Learned estimates of DFT results for possibly hypothetical materials (not simulated directly):

Zr3Fe2Ag in Fd-3m was studied in ML-r2SCAN, where its electron-phonon resistivity at 300 K equals 73 micro-ohm cm.
the (101) AlTlGeS3 surface in P21/m (from the bulk band edges) was studied in ML-r2SCAN+rVV10, where its VBM depth below vacuum equals 4.55 eV.